Surrogate-model predictions

B2 VTc (100) deposited on orthorhombic SrCO3 (001)
functional: ML-estimated r2SCAN+rVV10
remark: this method failed a lab check: work of separation
work of separation: 1.43 J/m^2

bcc V (110) deposited on hexagonal Pt2Ge (11-21)
functional: ML-estimated r2SCAN+rVV10
work of separation: 4.89 J/m^2

P-421c Pd4Se(110) on Fm-3m NbC(100)
functional: ML-estimated r2SCAN+rVV10
work of separation: 2.96 J/m^2

cubic V3Sb (100) deposited on tetragonal PaAs2 (001)
functional: ML-estimated r2SCAN+rVV10
work of separation: 2.38 J/m^2

P63/mmc Ti(0001) on I-42d CuPN2(100)
functional: ML-estimated r2SCAN+rVV10
remark: this method failed a lab check: work of separation
work of separation: 4.58 J/m^2

P63/mmc AgCoO2(0001) on R-3 CaSnF6(01-12)
functional: ML-estimated r2SCAN+rVV10
work of separation: 0.5 J/m^2

F-43m ZnTe(110) on Pnma CaTiO3(001)
functional: ML-estimated r2SCAN+rVV10
work of separation: 0.42 J/m^2

Fm-3m CrN(100) on I-42d CuGaSe2(101)
functional: ML-estimated r2SCAN+rVV10
work of separation: 1.06 J/m^2

orthorhombic PtGeSe (100) deposited on tetragonal AgGaS2 (101)
functional: ML-estimated r2SCAN+rVV10
work of separation: 0.93 J/m^2

cubic BaSnO3 (100) deposited on orthorhombic Sb2Se3 (101)
functional: ML-estimated r2SCAN+rVV10
work of separation: 0.59 J/m^2

hcp Er (0001) deposited on tetragonal Mo3B2 (110)
functional: ML-estimated r2SCAN+rVV10
work of separation: 4.32 J/m^2

bcc Li (110) deposited on monoclinic Ta2Se3 (10-1)
functional: ML-estimated r2SCAN+rVV10
work of separation: 1.46 J/m^2

rhombohedral Ni3C (10-14) deposited on cubic HoTl (110)
functional: ML-estimated r2SCAN+rVV10
work of separation: 3.45 J/m^2

fcc Pt (100) deposited on rhombohedral NaHF2 (01-12)
functional: ML-estimated r2SCAN+rVV10
remark: this method failed a lab check: work of separation
work of separation: 0.43 J/m^2

β-Ta2N (0001) deposited on trigonal BeF2 (10-10)
functional: ML-estimated r2SCAN+rVV10
remark: this method failed a lab check: work of separation
work of separation: 1.33 J/m^2

orthorhombic ScSi (111) deposited on orthorhombic PdSi (101)
functional: ML-estimated r2SCAN+rVV10
work of separation: 2.3 J/m^2